IIRC the ML-estimated elastic constant C11 of Ce$_{2}$SrBr$_{8}$ is around 40.8 GPa.